Machine-learning estimates, not calculations

| crystal | symmetry | system | theory | result |
|---|---|---|---|---|
| α-Al2O3 | - | Sn-on-Al substitution in the first coordination shell of the Ta-on-Al substitution | ML-HSE06 | binding energy (positive if they attract) (Sn_Al(-1) + Ta_Al(0) → Sn_Al–Ta_Al(-1)) 1.09 eV |
| BN | F-43m | N on the B sublattice immediately neighbouring a vacant B site | ML-estimated HSE06 | binding energy (positive if they attract) (N_B(+2) + v_B(0) → N_B–v_B(+2)) 0.98 eV |
| zinc-blende InP | F-43m | Li_In-Ni_i complex | ML-predicted HSE06 | stabilization energy of the pair in Li_In(-1) + Ni_i(+1) → Li_In–Ni_i(0) 1.91 eV |
| zinc-blende GaAs | - | nearest-neighbor pair of W in place of one Ga atom and substitutional In on the Ga sublattice | surrogate HSE06 | fixed-charge binding energy (q = 0) 0.05 eV |
| wurtzite GaN | - | Te occupying one N site with one Cr atom in an interstitial position as its nearest neighbour | estimated HSE06 | energy gain upon Te_N(+1) + Cr_i(+1) → Te_N–Cr_i(+2) -0.29 eV |
| HfO2 | Pca21 | complex of Se in place of one O atom and Si substituting for Hf | surrogate HSE06 | neutral binding energy 1.66 eV |
| beta-Si3N4 | - | In on Si's site next to interstitial H | ML-predicted HSE06 | binding energy (positive if they attract) (Fermi level at the conduction band's bottom) -0.35 eV |
| germanium | - | In at a Ge site paired with a Co_i interstitial | ML-HSE06 | charge-neutral pair binding energy 1.13 eV |
| quartz (SiO2) | P3221 | V_Si vacancy beside a Sr atom occupying a Si site | ML-estimated HSE06 | binding energy associated with Sr_Si(-2) + v_Si(-2) → Sr_Si–v_Si(-4) 0.32 eV |
| zinc-blende ZnSe | F-43m | Li at a site normally held by Zn next to substitutional Ge on the Zn site | ML-predicted HSE06 | binding energy of the complex formed via Ge_Zn(+2) + Li_Zn(-1) → Ge_Zn–Li_Zn(+1) 0.81 eV |
| 4H-SiC | - | Fe at an interstitial site adjacent to F at an interstitial site | estimated HSE06 | neutral-state association energy 3.09 eV |
| wurtzite ZnO | - | nearest-neighbour pair of the Fe interstitial and one H atom in an interstitial position | estimated HSE06 | binding energy of the +3 complex -0.79 eV |